| formula | symmetry | functional | shear modulus G [GPa] |
|---|---|---|---|
| monoclinic Ta3NbMn4Co8Sb8 | No. 5 | ML-r2SCAN | 76 |